Estimates, from a fitted model

Columns: ML-estimated shear modulus [GPa]; ML-estimated incompressibility [GPa]; ML-estimated thermal expansion coefficient α [×10⁻⁶ K⁻¹]
K0.95Cu0.05AuS: 7.6, 18.1, 36
C5H6N2FeO6 (P-1, no. 2): 11, 17.8, 22
Ge0.6Si0.4O2: 36, 48.4, 8
RbCu2Cl5: 7.7, 15.4, 29
Hf1.82Co2Sn1.18: 80, 155, 9
Na2Cd2Ge2Hg2O9: 27, 78, 11
Pr2Zn2GeO7: 50, 128, 9
Ni5Si3 (I4/mcm, no. 140): 73, 190, 13